Surrogate-model predictions for materials that may not exist (not simulated directly)

[ML-r2SCAN+rVV10 with HSE06 band edges] C₈H₁₂Br₂O₄ in P2₁/c, Br vacancy (remark: further charges may be stable): transition level above valence band (+1/0) = 1.94 eV